Predictions of a model fitted to DFT (not simulated directly)

| Formula | Symmetry | Functional | CIE L* |
|---|---|---|---|
| intermetallic TaGaCu₂Al₂ | C2/c, no. 15 | ML-r²SCAN | 76.5 |